Estimated by a model fitted to DFT

{"compound": "corundum (aluminium oxide)", "system": "Hf atom occupying an Al lattice site adjacent to a Sr atom occupying an Al lattice site", "method": "ML-estimated DFT-HSE06", "remark": "shallow levels aren't counted", "ε(+1/+2) − E_v [eV]": 0.49}
{"compound": "wurtzite gallium(III) nitride", "system": "Mn atom occupying a Ga lattice site adjacent to a P atom occupying a N lattice site", "method": "estimated DFT-HSE06", "remark": "shallow levels aren't counted", "ε(+1/+2) − E_v [eV]": 0.47}
{"compound": "monoclinic hafnium dioxide", "system": "N atom occupying an O lattice site adjacent to a Sn atom occupying a Hf lattice site", "method": "surrogate DFT-HSE06", "remark": "shallow levels aren't counted", "ε(+3/+4) − E_v [eV]": 1.08}
{"compound": "wurtzite AlN", "space_group": "P63mc", "system": "vacancy of Al next to interstitial Na", "method": "ML-estimated DFT-HSE06", "remark": "shallow levels aren't counted", "ε(0/+1) − E_v [eV]": 1.07}